Estimated by a model fitted to DFT

Calculations on P63/mmc Zn(0001) on Pnnm Ti2Se(110) with surrogate r2SCAN+rVV10 yield a work of separation of 2.34 J/m².

Calculations on KLaS2 (10-14) covered by Ca4P2O (001) with surrogate r2SCAN+rVV10 yield a work of separation of 1.16 J/m².

With surrogate r2SCAN+rVV10, we obtain for ZrS3 (001) covered by TaNi2 (001) (remark: this method failed a lab check: work of separation) a work of separation of 2.33 J/m².

Calculations on Fm-3m LaBi(100) on P4/nmm AcOBr(001) with surrogate r2SCAN+rVV10 (remark: this method failed a lab check: work of separation) yield a work of separation of 0.2 J/m².

With surrogate r2SCAN+rVV10, we obtain for BeSiN2 (100) covered by Pd2Ge (11-21) (remark: this method failed a lab check: work of separation) a work of separation of 2.3 J/m².

With surrogate r2SCAN+rVV10, we obtain for Fm-3m Yb(110) on Fm-3m Rh(111) a work of separation of 3 J/m².

With surrogate r2SCAN+rVV10, we obtain for Ca4Bi2O (001) covered by TiSi2 (111) [Fddd] (remark: this method failed a lab check: work of separation) a work of separation of 1.04 J/m².

Calculations on YGa2 (0001) covered by ScTe (10-13) with surrogate r2SCAN+rVV10 yield a work of separation of 1.77 J/m².